formula  symmetry  system  method  remark  (0/+) charge transition level below the CBM [eV]
MgN2Si  P42/mnm, #136  point defect O_N  ML-r2SCAN with HSE06 band edges  further charges may be stable  0.7
O8P2SnSr  C2/c, #15  point defect N_O  ML-HSE06  further charges may be stable  5.3
Hf2O5Se2Y2  I4/mmm, #139  point defect Mg_Y  ML-HSE06  further charges may be stable  3.0
Si6As8Se3  P3m1  Te on As's site  ML-HSE06  further charges may be stable  0.3
CaCd3Se4  P-43m, #215  point defect Cl_Se  ML-HSE06  further charges may be stable  0.0
AsIn2P  R3m, #160  point defect C_As  ML-HSE06  further charges may be stable  1.0
AsMnNa  P4/nmm, #129  point defect As_Na  ML-HSE06  further charges may be stable  1.1
perovskite LaO3Rh  -  point defect N_O  ML-r2SCAN with HSE06 band edges  further charges may be stable  1.7
GeIn2S4  Pnma, #62  point defect Sn_In  ML-DD-RSH-CAM  further charges may be stable  0.4
BaS3  P-421m, #113  point defect Br_S  ML-r2SCAN+rVV10 with HSE06 band edges  further charges may be stable  1.8
Cd2SnSbAl4  I-4  Al vacancy  ML-DD-RSH-CAM  further charges may be stable  0.9
BiLu5Se9  P-1, #2  point defect Lu_Bi  ML-r2SCAN with HSE06 band edges  further charges may be stable  1.9
CdCu2S2Se2Si  C2, #5  point defect Sb_Si  ML-r2SCAN with HSE06 band edges  further charges may be stable  0.8
Li2S4SnZn  I-4, #82  point defect Zn_Li  ML-r2SCAN with HSE06 band edges  further charges may be stable  0.4
BNa3O3  P21/c, #14  point defect V_O  ML-r2SCAN with HSE06 band edges  further charges may be stable  2.1
GeMn3PSe7  P-1, #2  point defect Br_Se  ML-HSE06  further charges may be stable  0.7
GaN  F-43m, #216  point defect N_Ga  ML-HSE06  further charges may be stable  1.1
AlN  P63mc, #186  point defect Si_Al  ML-HSE06  further charges may be stable  0.1
Ag2CdSiSe2S2  Fmm2  interstitial Li  ML-r2SCAN+rVV10 with HSE06 band edges  further charges may be stable  0.0
clinopyroxene CaGe2MgO6  -  point defect Al_Mg  ML-r2SCAN with HSE06 band edges  further charges may be stable  0.2
N3Ni2Ta  Cmc21, #36  point defect N_i  ML-HSE06  further charges may be stable  1.3
GaHfSbO6  P42nm  Nb on Hf's site  ML-HSE06  further charges may be stable  1.0
GeRa2Se4  Fd-3m, #227  point defect Ra_Ge  ML-HSE06  further charges may be stable  1.2
CaMgSi2O6  C2/c  I on O's site  ML-HSE06  further charges may be stable  1.6
Cd5OSe4  I-4m2, #119  point defect F_Se  ML-HSE06  further charges may be stable  0.0
La4N2S3  Pnnm  N on La's site  ML-HSE06  further charges may be stable  1.2
BaGeO8V2  Fmm2, #42  point defect O_i  ML-DD-RSH-CAM  further charges may be stable  3.7
Cs14Ag9GeAs9  R-3m  interstitial Cs  ML-HSE06  further charges may be stable  0.1
ZnGeP2  I-42d  Sb on Ge's site  ML-DD-RSH-CAM  further charges may be stable  0.3
As2Ca2Mg  Cmc21, #36  point defect Al_Mg  ML-HSE06  further charges may be stable  0.0
Sc2SeTe2  Immm  Zr on Sc's site  ML-HSE06  further charges may be stable  0.1
Li3NaO4Si  I41/a, #88  point defect I_O  ML-HSE06  further charges may be stable  1.2